These calculated values have been blurred a little, so none is exact

Q: What does approximate HSE06 give for La on Hf's site next to N on O's site in HfO2 (Pca21)?
A: The complex binding energy (energy cost of separating the pair) for neutral defects is 1.32 eV.